Estimates from a network trained on simulations for real and hypothetical materials (not simulated directly).

At the ML-r2SCAN+D4 level, LuAsS3 (space group P21/m) shows an isotope-pure κph at T = 300 K, averaged over directions (BTE, r2SCAN) of 4 W/(m·K).
According to ML-r2SCAN+U, Sr4Ni4MoS7O32 (space group P-1) (at 300 K) has a phonon thermal conductivity of the isotopically pure crystal of 1.3 W/(m·K).
According to ML-DFT-r2SCAN, GeSi2Se6 (space group Ibam) has an isotope-pure κph at T = 300 K, averaged over directions (BTE, r2SCAN) of 2.0 W/(m·K).
At the ML-r2SCAN+U level, SrNi2(PS4)2 (space group R-3) (at 300 K) shows a phonon thermal conductivity of the isotopically pure crystal of 0.9 W/(m·K).
At the ML-DFT-r2SCAN level, ScThO4 (space group P21212) shows an isotope-pure κph at T = 300 K, averaged over directions (BTE, r2SCAN) of 5 W/(m·K).
According to ML-r2SCAN+U, La2VO5 (space group I-42d) (at 300 K) has a phonon thermal conductivity of the isotopically pure crystal of 3 W/(m·K).
According to ML-r2SCAN+rVV10, RbMgZnPo2Au (space group P2/c) has an isotope-pure κph at T = 300 K, averaged over directions (BTE, r2SCAN) of 0.4 W/(m·K).
At the ML-r2SCAN+rVV10 level, ordered InBiTe0.5Se0.5S2 (space group P21212) (at 300 K) shows a phonon thermal conductivity of the isotopically pure crystal of 1.0 W/(m·K).
According to ML-DFT-r2SCAN, Sr2SeO (space group P4/mmm) (at 300 K) has a phonon thermal conductivity of the isotopically pure crystal of 5 W/(m·K).
At the ML-r2SCAN+rVV10 level, Mg7AlZn7Se7S8 (space group P-1) shows an isotope-pure κph at T = 300 K, averaged over directions (BTE, r2SCAN) of 6 W/(m·K).
According to ML-DFT-r2SCAN, HgZnO2 (space group P-1) (at 300 K) has a phonon thermal conductivity of the isotopically pure crystal of 7 W/(m·K).
According to ML-r2SCAN+U, PbMnTeO6 (space group P312) (at 300 K) has a phonon thermal conductivity of the isotopically pure crystal of 5 W/(m·K).
At the ML-DFT-r2SCAN level, Na2AuAs (space group C2/c) shows an isotope-pure κph at T = 300 K, averaged over directions (BTE, r2SCAN) of 1.2 W/(m·K).
According to ML-r2SCAN+rVV10, ordered RbGaTe0.5Se1.5 (space group C2) has an isotope-pure κph at T = 300 K, averaged over directions (BTE, r2SCAN) of 0.5 W/(m·K).
According to ML-DFT-r2SCAN, Ca3Mg2H3Pd2S3F11 (space group P1) (at 300 K) has a phonon thermal conductivity of the isotopically pure crystal of 2.2 W/(m·K).
At the ML-DFT-r2SCAN level, Li5Ta3O10 (space group P-62m) shows an isotope-pure κph at T = 300 K, averaged over directions (BTE, r2SCAN) of 4 W/(m·K).
At the ML-r2SCAN+rVV10 level, Rb2PtC2 (space group P21) shows an isotope-pure κph at T = 300 K, averaged over directions (BTE, r2SCAN) of 4 W/(m·K).
At the ML-DFT-r2SCAN level, ZnPCl (space group P63/mmc) (at 300 K) shows a phonon thermal conductivity of the isotopically pure crystal of 5 W/(m·K).
At the ML-r2SCAN+rVV10 level, PbSn2SSe2 (space group P321) (temperature: 300) shows an isotope-pure κph at T = 300 K, averaged over directions (BTE, r2SCAN) of 0.8 W/(m·K).
At the ML-DFT-r2SCAN level, Ba2Cu14SnTe11 (space group R-3) shows an isotope-pure κph at T = 300 K, averaged over directions (BTE, r2SCAN) of 0.4 W/(m·K).
According to ML-DFT-r2SCAN, BiAlTeO6 (space group P-31c) (at 300 K) has a phonon thermal conductivity of the isotopically pure crystal of 6 W/(m·K).
According to ML-DFT-r2SCAN, BeGaAsTe (space group R3m) (temperature: 300) has an isotope-pure κph at T = 300 K, averaged over directions (BTE, r2SCAN) of 48 W/(m·K).
At the ML-r2SCAN+rVV10 level, TlCuS4 (space group P212121) (at 300 K) shows a phonon thermal conductivity of the isotopically pure crystal of 0.5 W/(m·K).
According to ML-DFT-r2SCAN, Ba6SnO8 (space group Fm-3m) has an isotope-pure κph at T = 300 K, averaged over directions (BTE, r2SCAN) of 1.9 W/(m·K).
At the ML-r2SCAN+rVV10 level, half-Heusler ZrCoAs shows an isotope-pure κph at T = 300 K, averaged over directions (BTE, r2SCAN) of 26 W/(m·K).
According to ML-r2SCAN+U, GaV3O8 (space group Cm) (at 300 K) has a phonon thermal conductivity of the isotopically pure crystal of 5 W/(m·K).
At the ML-DFT-r2SCAN level, RhSnTe (space group Pbca) (temperature: 300) shows an isotope-pure κph at T = 300 K, averaged over directions (BTE, r2SCAN) of 10 W/(m·K).
At the ML-DFT-r2SCAN level, Nd3TaS7 (space group Pnma) (at 300 K) shows a phonon thermal conductivity of the isotopically pure crystal of 1.9 W/(m·K).
At the ML-DFT-r2SCAN level, CsRbTe (space group P-62m) shows an isotope-pure κph at T = 300 K, averaged over directions (BTE, r2SCAN) of 0.5 W/(m·K).
At the ML-DFT-r2SCAN level, ordered Mg0.4Cd0.2Zn0.4Se (space group Imm2) (at 300 K) shows a phonon thermal conductivity of the isotopically pure crystal of 7 W/(m·K).
At the ML-DFT-r2SCAN level, Mn2Cd6As3P9Br4 (space group P42/nnm) (at 300 K) shows a phonon thermal conductivity of the isotopically pure crystal of 1.2 W/(m·K).
At the ML-DFT-r2SCAN level, Al11Ga2Si4Sb13 (space group C2/c) (temperature: 300) shows an isotope-pure κph at T = 300 K, averaged over directions (BTE, r2SCAN) of 20 W/(m·K).